AsRh6Ir2 in #12 was studied in ML-r2SCAN, where its Drude plasma energy ħΩ_p equals 4.2 eV. NiIr6Ga5 in Immm was studied in ML-r2SCAN, where its Drude plasma energy ħΩ_p equals 3.5 eV. V12AuZn3 in #47 was studied in ML-r2SCAN, where its Drude plasma energy ħΩ_p equals 1.8 eV. Within ML-r2SCAN, V6FeSn in #200 is found to have a Drude plasma energy ħΩ_p of 2.5 eV.